{"formula": "BeCdGe2P4", "sg": "I-4, tetragonal", "xc": "ML-DFT (r2SCAN)", "isotope-pure κ_ph at T = 300 K, averaged over directions (BTE, r2SCAN) [W/(m·K)]": 21.2}
{"formula": "monoclinic ZnWO4(110)/orthorhombic CrSBr(001) stack", "xc": "ML-r2SCAN+rVV10 with HSE06 band edges", "band offset VBM(ZnWO4) − VBM(CrSBr) [eV]": -1.79}